Compound  Symmetry  Method  Effective mass (holes) [m_e]
Na2CaCoO4  I-4  ML-r2SCAN+U  11.5